Formula & Symmetry & Theory & Effective hole mass [m₀] \\
\hline
CrCaF$_6$ & R$\bar{3}$, No. 148 & ML-r2SCAN meta-GGA & 15 \\